Machine-learning estimates

Crystal & Space group & Case & Method & Remark & Result \\
\hline
Ge/GeSn (Sn content 3.125%) heterojunction (substrate: Si(001)) & - & - & ML-HSE06 + spin-orbit coupling & this method failed a lab check & hole barrier from Ge into Ge0.96875Sn0.03125 -0.1 eV \\
Ba10Cr7AgB14 & I4/mmm & - & ML-r²SCAN & - & shear elastic modulus 21 GPa \\
monoclinic Zn2PdF8 & C2/m & (1 1 -1) facet, from the bulk band edges & ML-r²SCAN & - & ionization potential (IP) 9.6 eV \\
monoclinic HfZr2TaN4 & P2/m & - & ML-r²SCAN & - & Drude plasma frequency 8.0 eV \\